Output of a DFT surrogate for real and hypothetical materials

ML-r2SCAN+rVV10 run on Y3InSe2 (Immm, no. 71) finished: Drude plasma frequency = 2.78 eV
ML-r²SCAN run on Ca5Pt2Rh (I4/mcm) finished: Drude plasma frequency = 2.47 eV
ML-r²SCAN run on LiCaGa (P-6m2, no. 187) finished: Drude plasma frequency = 4.34 eV
ML-r²SCAN run on Zr6AuAl2 (C2/m, no. 12) finished: Drude plasma frequency = 3.07 eV
ML-r²SCAN run on NaGaGe (P4/nmm) finished: r2SCAN plasma frequency = 2.83 eV
ML-r²SCAN run on YCoAs2 (Fm-3m, no. 225) finished: Drude plasma frequency = 4.10 eV
ML-r²SCAN run on Sr2Cu3Ge5 (Ibam, no. 72) finished: Drude plasma frequency = 3.98 eV
ML-r²SCAN run on TaFe4Pd (P-31m, no. 162) finished: Drude plasma frequency = 3.28 eV
ML-r2SCAN+rVV10 run on La4Ru2I (R-3m) finished: Drude plasma frequency = 2.35 eV
ML-r²SCAN run on FeRu2Ir6 (C2/m, no. 12) finished: Drude plasma frequency = 3.85 eV
ML-r²SCAN run on NbNiP2 (P63/mmc, no. 194) finished: Drude plasma frequency = 3.80 eV
ML-r²SCAN run on Y5Ga17Fe2Si4 (P4/mmm, no. 123) finished: Drude plasma frequency = 2.92 eV
ML-r²SCAN run on Ti6V6Co13Sb3 (R-3m, no. 166) finished: Drude plasma frequency = 1.75 eV
ML-r²SCAN run on Ba3Ag8Zn3 (Immm, no. 71) finished: Drude plasma frequency = 3.74 eV
ML-r²SCAN run on Ba2In7Si (P-4m2, no. 115) finished: Drude plasma frequency = 3.96 eV
ML-r2SCAN+rVV10, from the Fermi surface run on NaAlGe2Si (P3m1, no. 156) finished: mean intraband plasma frequency = 1.44 eV